# A fitted model's guesses for possibly hypothetical materials (not calculations)

Calculations on CaLa2O4 [Cmcm] with ML-r²SCAN (remark: without LO-TO splitting) yield an ω_max(Γ) of 540 cm⁻¹.
With ML-r²SCAN+rVV10 with HSE06 band edges, we obtain for the orthorhombic perovskite NaMgF3 (010)/cubic GaP (100) heterojunction, lattice match 2 a valence band offset (NaMgF3 relative to GaP) of -5.31 eV.
With ML-r²SCAN, we obtain for La2AlGa5Ni2Pd [R3] a Drude plasma energy ħΩ_p of 3.64 eV.
Calculations on the (011) surface of orthorhombic CoC2N4H2 [Pnnm] with ML-r²SCAN yield an ionisation energy of 5.14 eV.
Calculations on Ru (0001) deposited on LiYF4 (112) with ML-r²SCAN+rVV10 (remark: this method failed a lab check) yield a work of interfacial separation per unit area of 0.62 J m-2.
With ML-HSE, we obtain for rhombohedral Bi3Fe10Ba2PO24 [R3] a predicted electronic band gap of 2.94 eV.
Calculations on hexagonal WC (10-11) with a tetragonal NbTe4 (100) overlayer with ML-r²SCAN+rVV10 (remark: this method failed a lab check) yield an interface separation energy of 1.80 J m-2.
Calculations on Zr (0001) deposited on Sb2O3 (100) with ML-r²SCAN+rVV10 with HSE06 band edges yield a φBn of 0.98 eV.
Calculations on bilayer TaZnTe5 with ML-r²SCAN+rVV10 (remark: this method failed a lab check) yield a separation work of 0.335 J m-2.
Calculations on K on the Ba site (K(Ba)) in tetragonal ZrBa2O4 [I4/mmm] with ML-DD-RSH-CAM (remark: further charges may be stable) yield a (+/0) CTL above the VBM of 1.43 eV.
Calculations on the (001) surface of Sn6TeSe11 [P-4m2] with ML-RPBE yield an E_ads(H) from RPBE of 0.38 eV.
Calculations on Ru (10-11)/SnS monolayer with ML-r²SCAN+rVV10 with HSE06 band edges (remark: this method failed a lab check) yield a φBn of 0.66 eV.